| compound | space group | method | polaronic binding energy of a conduction electron [meV] |
|---|---|---|---|
| SrMg3SiN4 | I41/a | ML-DFT-r2SCAN | 83 |
| Ga2Te3 (gallium(III) telluride) | Cc, monoclinic | ML-r2SCAN+rVV10 and r2SCAN | 7 |
| BaAcAgO3 | P21/m | ML-DFT-r2SCAN | 120 |
| BaPtTeO6 | P312, trigonal | ML-DFT-r2SCAN | 169 |
| C14H15N5O6 | Pc, monoclinic | ML-r2SCAN+rVV10 and r2SCAN | 159 |
| Ra4FeBi3O10 | R-3c | ML-DFT-r2SCAN | 167 |
| LaDyO3 (lanthanum dysprosium oxide) | Pnma, orthorhombic | ML-DFT-r2SCAN | 318 |
| Cu2V2O7 | C2/m | ML-DFT-r2SCAN | 187 |
| YInMoO6 | P-31c, trigonal | ML-DFT-r2SCAN | 198 |
| Sr2CdO2Cl2 | C2/m, monoclinic | ML-r2SCAN+rVV10 and r2SCAN | 95 |
| La3SbO3 | C2/m | ML-DFT-r2SCAN | 80 |
| Na2TlCu3As2O8 | R-3, rhombohedral | ML-DFT-r2SCAN | 129 |
| YAg3OBr3Cl | P4/nmm, tetragonal | ML-DFT-r2SCAN | 45 |
| La3YRh4O12 | Pm, monoclinic | ML-DFT-r2SCAN | 80 |
| PbPoO3 | P4_1, tetragonal | ML-DFT-r2SCAN | 97 |
| C24H22Na2O12P4 | P-1, triclinic | ML-DFT-r2SCAN | 197 |
| HfV4N2O17 | P21 | ML-DFT-r2SCAN | 330 |
| Mg2W3O8 | P6_3mc, hexagonal | ML-r2SCAN+U | 202 |
| La3Ga5O12 | Ia-3d | ML-DFT-r2SCAN | 110 |
| YBiO2Br2 | P4mm, tetragonal | ML-r2SCAN+rVV10 and r2SCAN | 67 |
| MgSc3BiB6PbO18 | P6_3/mmc, hexagonal | ML-DFT-r2SCAN | 221 |
| SnP2S6 | Cmcm, orthorhombic | ML-r2SCAN+rVV10 and r2SCAN | 27 |
| Ag2ZnF4 | R-3, rhombohedral | ML-DFT-r2SCAN | 118 |
| Na9Sr2Li7Zr6Si2Se26 | C2/m, monoclinic | ML-DFT-r2SCAN | 73 |
| AgYO2 | P6_3/mmc, hexagonal | ML-DFT-r2SCAN | 88 |
| LaSr2NbN4 | P3m1 | ML-DFT-r2SCAN | 91 |
| BaGeF6 (barium hexafluorogermanate) | P-42_1m, tetragonal | ML-DFT-r2SCAN | 199 |
| TiP2Se6 | Fdd2, orthorhombic | ML-DFT-r2SCAN | 62 |
| Li4OI2 | I4/mmm, tetragonal | ML-DFT-r2SCAN | 96 |
| CaNaScF6 | P42nm | ML-DFT-r2SCAN | 430 |
| Zr2N2O | Cmmm, orthorhombic | ML-DFT-r2SCAN | 87 |
| Ba2MgTe3 | P-3m1 | ML-r2SCAN+rVV10 and r2SCAN | 34 |